# Estimates from a network trained on simulations for real and hypothetical materials (not calculations)

We ran ML-r2SCAN meta-GGA on K2CdF4 [Pbam] and found that its effective mass of a hole (m*h) is 7.3 m₀.

We ran ML-r2SCAN meta-GGA on Rb2Cd3O4 [C2/c] and found that its effective mass of a hole (m*h) is 2.11 m₀.

We ran ML-r2SCAN meta-GGA on Na3HoSi2O7 [P63/m] and found that its effective mass of a hole (m*h) is 5.9 m₀.

We ran ML-r2SCAN meta-GGA on Li2TaN2F [I213] and found that its effective mass of a hole (m*h) is 1.14 m₀.